{"compound": "Sr2WN3", "space_group": "P-1", "system": "evaluated at temperature T = 300 K", "method": "ML-DFT-r2SCAN", "κL (isotopically pure) [W/m·K]": 3.3}
{"compound": "SrCa3Sc4Se8F4", "space_group": "P21/m", "system": "at 300 K", "method": "ML-DFT-r2SCAN", "κL (isotopically pure) [W/m·K]": 1.70}
{"compound": "Mg2OS", "space_group": "Pmmn", "method": "ML-DFT-r2SCAN", "Tr(κL)/3 of the isotopically pure material at room temperature (BTE, r2SCAN functional) [W/m·K]": 9.4}
{"compound": "YScO3", "space_group": "Pna21", "system": "evaluated at temperature T = 300 K", "method": "ML-DFT-r2SCAN", "κL (isotopically pure) [W/m·K]": 3.8}